Rough figures, taken from calculations and perturbed at random.

We consider B on Si's site next to Se on Si's site in diamond cubic Si (Fd-3m), for which the approximate HSE06 hybrid DFT binding energy (positive if they attract) (B_Si(-1) + Se_Si(+1) → B_Si–Se_Si(0)) is about 0.0 eV.
Property: migration barrier (in all three dimensions); system: N migration by the interstitial mechanism in Rh (Fm-3m, fcc); approximate r2SCAN meta-GGA value: about 1.20 eV.
For V_O-mediated F_O diffusion in GeO2 (P4_2/mnm, tetragonal, rutile, charge state +1), the approximate HSE06 hybrid DFT migration barrier (in all three dimensions) is about 4.0 eV.
Within the approximate r2SCAN (VASP, relaxed) approximation, the segregation energy from the bulk for the phosphorus dopant replacing silicon at film site 12, next to 4 Ti and 4 Si atoms, in sample 1 of an amorphous Ti0.33Si0.67 contact to silicon takes the value about -0.7 eV.
We report the approximate r2SCAN meta-GGA unrelaxed work of separation for crystalline Hf3AlN4 on an a-ZrO2 substrate, interfacial oxygen 4.5 nm⁻² (remark: a learned potential made the glass) as 6.10 J/m².
This section concerns beryllium telluride (110) covered by cadmium (remark: this method failed a lab check: a barrier's change between two contacts on one III–V crystal; this method failed a lab check: a barrier's change between two nitrides or other such compounds on Si or Ge), whose hole barrier in approximate r2SCAN with HSE06 band edges is about 0.8 eV.
System: V_Ag-mediated Re_Ag diffusion in Ag (Fm-3m, cubic, fcc) (remark: The lowest form has the vacancy as far from the guest as the definition allows, so they may repel, and be kept together only by the definition); functional: approximate r2SCAN meta-GGA; top of the highest hop in which the guest moves: about 1.2 eV.
For a N-on-O substitution adjacent to a Si-on-Y substitution (N_O–Si_Y) in cubic Y2O3, the binding energy (positive if they attract) (N_O(-1) + Si_Y(-1) → N_O–Si_Y(-2)) expected from approximate PBE0 is 0.13 eV.
Density functional theory with approximate r2SCAN meta-GGA puts the migration barrier (along [0 0 1]) for migration of the Sn interstitial in SiO2 (P3_221, trigonal, α-quartz, charge state 0) (remark: r2SCAN's barrier changed by +0.57 eV from the smaller supercell to the larger, so it may not be converged in the cell's size; The lowest form's or the saddle's largest moves, in the smaller cell and then in HSE06, add up to over 0.8 Å, so HSE06's value is less sure) at about 0.14 eV.
Going by approximate r2SCAN+rVV10, the work of separation for the niobium diboride (10-11)/CdZnTe2(100) [zincblende (110)] interface (remark: this method failed a lab check: work of separation) should be 0.8 J/m².
Method: approximate r2SCAN meta-GGA; property: migration barrier (in all three dimensions); structure: V_Al-mediated Sc_Al diffusion in AlAs (F-43m, cubic, zinc-blende, charge state -3); value: about 2.02 eV.
